These calculated values have been blurred a little, so none is exact.

The entry for the complex formed by a potassium dopant on a tin site and an indium dopant on a tin site (KSn–InSn) in α-tin monoxide records the approximate HSE06 pair binding energy (neutral defects, isolated defects minus complex) as about -0.1 eV.
The approximate dielectric-dependent hybrid + spin-orbit coupling number for the conduction band discontinuity ΔE_c (positive if higher in Ba0.5Sr0.5ZrO3) of a LaYO3/Sr0.5Ba0.5ZrO3 heterostructure, strained to Ba0.5Sr0.5ZrO3 (001) (remark: this method failed a lab check: barrier for electrons) is about -1.32 eV.
Note on phosphorus hopping between interstitial positions in alumina (C2/m, No. 12, θ-phase, net charge +5) (remark: r2SCAN's barrier changed by +0.41 eV from the smaller supercell to the larger, so it may not be converged in the cell's size; In r2SCAN a form with the displaced host atom further from the guest, or the host further rearranged, lies up to 0.6 eV below the lowest compact form): (1 0 0) in-plane migration barrier (upper bound) with approximate r²SCAN is 3.27 eV.
The approximate r²SCAN number for the interface segregation energy with respect to a bulk-like site in GaAs of interfacial Na_i in GaAs/Ge(110) (1.46×10¹⁴ per cm²) is about -0.12 eV.
Our approximate r2SCAN+rVV10 with HSE06 band edges estimate of the valence band discontinuity ΔE_v (positive if higher in C) for the cubic C(111)/GeSe(100) heterojunction is about -0.83 eV.
As for interfacial Cu_i in Si0.75Ge0.25/Si(001) (1.69×10¹⁴ per cm²) (remark: the alloy is an ordered stand-in), the interface segregation energy with respect to a bulk-like site in Si0.75Ge0.25 with approximate r²SCAN comes out at -0.04 eV.
System: Ti migration by the vacancy mechanism in Ag (Fm-3m, fcc, on Ag's site, paired with a vacancy of Ag); functional: approximate r²SCAN; binding energy of the solute-vacancy pair (positive when bound): 0.02 eV.
Evaluating the metastable E_CBM - E(0/+1) for hydrogen in an interstitial position (H_i) in w-aluminum nitride with approximate HSE06 gives about 1.18 eV.
The approximate r²SCAN result for the binding energy of the solute-vacancy pair (positive when bound) of Mo migration by the vacancy mechanism in Ti (P63/mmc, hcp, on Ti's site, paired with a vacancy of Ti) is 0.20 eV.
In the approximate HSE06 + spin-orbit coupling description of an Al0.5625In0.4375As/In0.625Ga0.375As0.8125P0.1875 heterostructure, strained to InP (110), the conduction band discontinuity ΔE_c (positive if higher in In0.625Ga0.375As0.8125P0.1875) is about -0.6 eV.
Modelling Tl substituting for Ge or Si at the Si0.75Ge0.25/Si(110) heterointerface (1.19×10¹⁴ per cm²) (remark: the alloy is an ordered stand-in) with approximate HSE06, one finds that the interfacial segregation energy (Si bulk reference) is about -0.2 eV.
Within the approximate r2SCAN (VASP, relaxed, spin orbit: False) approximation, the electron barrier height shift for In for Si in plane 5 (site 1, with 4 Si as neighbours) at a contact of amorphous Ni0.50Si0.50 on Si, sample 4 takes the value about 0.4 eV.
The entry for a substitutional Zn impurity (Al or Ga site) at the Al0.5Ga0.5As/GaAs(001) interface (1.56×10¹⁴ per cm²) records the approximate HSE06 interface segregation energy with respect to a bulk-like site in Al0.5Ga0.5As as about -0.10 eV.
